At the ML-r2SCAN level, CsErP2O7 [P21/c, #14] shows an electron effective mass of 0.51 electron masses. According to ML-r²SCAN+rVV10, C17H9Cl2NO3Zn [P-1, #2] has an electron effective mass of 7.2 electron masses. According to ML-r2SCAN, YIn5N6 [Ama2, #40] has an electron effective mass of 0.116 electron masses. According to ML-r2SCAN, Si41C39 [Cm, #8] has an electron effective mass of 0.47 electron masses. According to ML-r²SCAN, without spin-orbit coupling, over all directions, TaSb3O7 [C2221, #20] has an electron effective mass of 0.91 electron masses. According to ML-r²SCAN+rVV10, Rb3Y3HfSe8 [R-3m, #166] has an electron effective mass of 0.61 electron masses. According to ML-r²SCAN+rVV10, Si19H17F2PPd [P-1, #2] has an electron effective mass of 1.26 electron masses. According to ML-r2SCAN, Ba3(BO3)2 [R-3c] has an electron effective mass of 0.59 electron masses. According to ML-r²SCAN+rVV10, CaCdSeS [P63mc, #186] has an electron effective mass of 0.238 electron masses. At the ML-r2SCAN level, K2CuInF7 [Pnma, #62] shows an electron effective mass of 10.6 electron masses. At the ML-r²SCAN+rVV10 level, RbCa(NH)(NH2) [Pnma] shows an electron effective mass of 0.42 electron masses. At the ML-r²SCAN+U level, V12Cl5O13F9 [P-42m, #111] shows an electron effective mass of 6.4 electron masses. According to ML-r2SCAN, Rb3CaSb5O10 [P21/c, #14] has an electron effective mass of 1.17 electron masses. According to ML-r2SCAN, GdScF6 [R-3m, #166] has an electron effective mass of 25.7 electron masses. At the ML-r2SCAN level, SrBi12Sc10ZrO36 [Pm] shows an electron effective mass of 0.58 electron masses. At the ML-r²SCAN+rVV10 level, Cs3Mg3AuSe5S [C2/m] shows an electron effective mass of 1.47 electron masses. According to ML-r²SCAN+U, Mn3VSb2(AsO4)6 [R3, #146] has an electron effective mass of 9.6 electron masses. According to ML-r2SCAN, La3AsP2S9 [Cm, #8] has an electron effective mass of 1.99 electron masses. According to ML-HSE06 with spin-orbit coupling where it matters, over all directions, Sm3NbO7 [Pm, #6] (carriers: both) has an electron effective mass of 1.97 electron masses. At the ML-r²SCAN+U level, MnVCl4 [Imma] shows an electron effective mass of 2.50 electron masses. At the ML-r²SCAN+rVV10 level, B20H12CoN8Sr [P-1, #2] shows an electron effective mass of 10.4 electron masses. At the ML-r²SCAN+rVV10 level, C3H4LiN7O [P-1, #2] shows an electron effective mass of 7.6 electron masses. According to ML-r²SCAN+rVV10, CsNaRb2Cl4 [P2/m, #10] has an electron effective mass of 0.44 electron masses. According to ML-r2SCAN, CsClF4 [C2/c, #15] has an electron effective mass of 5.8 electron masses.